README: all listed values are machine-learned estimates of what the stated method would give and should not be cited as calculations or measurements. Some random noise has been added.

Surrogate r2SCAN puts the segregation energy for a single O interstitial located at the Si(111)/LaGe boundary (remark: an idealized interface) at -0.9 eV.
In this work, the pair binding energy for Fe on the Al sublattice paired with Bi substituting for O at nearest-neighbour distance in LaAlO3 (remark: all defects neutral) at the surrogate HSE06 level is about 0.94 eV.
The surrogate r2SCAN data give the segregation energy (energy change on moving the dopant from inside the semiconductor to its most stable interface site) for the Pd2Ge/Ge(111) heterointerface hosting a single Li interstitial (remark: an idealized interface) as -1.0 eV.
The surrogate HSE06 functional places the pair stabilization energy (energy saved by combining two neutral defects into a neutral complex) for a complex of W on the Al sublattice and the Mn_i defect at nearest-neighbour separation in rhombohedral LaAlO3 at 1.81 eV.
This section concerns TiN(001) on B-ended aluminium diboride-type MgB2(0001) with 9.2e14 F atoms per square centimetre between them (remark: this method has passed no lab check, and failed one on pairs that react), whose relaxed work of adhesion in surrogate r2SCAN+rVV10 is about 1.3 J/m².
Within the surrogate HSE06 approximation, the stepwise interstitial binding energy for an interstitial Pt atom held at a cluster of two Si substituted next to a vacancy in Ge (remark: all defects neutral) takes the value about 4.9 eV.
We consider Mg on the Ge sublattice with one H atom in place of a host O atom as its nearest neighbour in quartz-type GeO2 (remark: all defects neutral), for which the surrogate HSE06 defect-defect binding energy is 2.9 eV.
Evaluating the relaxed separation work (lower of the values for leaving the impurity on the film or on the substrate) for the Pb(111)/B-ended TaB2(0001) (aluminium diboride structure) junction incorporating H at a dose of 8.1e14 cm^-2 (remark: not checked against measurements) with surrogate r2SCAN gives about 0.3 J/m².
Q: What is the surrogate r2SCAN best-site segregation energy for an extra Sc atom between lattice sites at an interface site in the Pd/Si(110) stack (remark: an idealized interface)? A: -2.87 eV.
Within the surrogate r2SCAN+rVV10 approximation, the relaxed interfacial work of separation for the Ta(110)/HfO2(-111) (baddeleyite structure) stack with 9.2e14 C atoms per square centimetre between the layers (remark: this method failed a lab check: a work of adhesion's change between two substrates) takes the value 1.4 J/m².
The interstitial binding energy (relative to the existing neutral cluster and a distant neutral interstitial, positive if bound) that surrogate HSE06 assigns to a vacant site bordered by four B in substitutional positions in Si (Fd-3m) with a single Al interstitial attached is 5.11 eV.
When Al2O3 (C2/m) containing one Hf atom in place of a host Al atom and Ga substituting for Al as nearest neighbours is treated with surrogate HSE06, the neutral binding energy (referenced to the two isolated neutral defects, positive if pairing is favoured) is about 1.0 eV.
Checked the surrogate r2SCAN energy of segregation (dopant at the optimal interface site minus dopant in the semiconductor) for an extra Ni atom between lattice sites placed at the Rh2Ge-on-SiGe(001) interface (remark: an idealized interface) and got -2.1 eV.
Note on a pair of adjacent defects in MoS2 (P63/mmc) comprising the O_S substitutional defect and the Cl interstitial: pairing energy (isolated neutral defects minus neutral pair, positive if bound) with surrogate HSE06 is about 1.0 eV.
The surrogate r2SCAN data give the separation energy per unit area (after relaxation, impurity kept on the side that minimizes the energy) for an interface holding O at a coverage of 0.86 ML between Pb(111) and Hf-ended HfB2(0001) (aluminium diboride structure) (remark: not checked against measurements) as 0.57 J/m².
